interface of Sr0.5Ca0.5SnO3 with KNbO3, coherently strained to (001)-oriented SrHf0.25Ti0.75O3 | an ML model of a dielectric-dependent hybrid + SOC (remark: this method failed a lab check) | electron barrier from Sr0.5Ca0.5SnO3 into KNbO3: -1.2 eV